Recall: the ML-estimated band gap of SmGaIn2Sb4 is 0.00 eV.

Recall: the ML-estimated band gap of B14CuGa is 2.59 eV.

Recall: the ML-estimated band gap of Ni(CO)2 is 2.59 eV.

Recall: the ML-estimated band gap of AsRhS is 0.39 eV.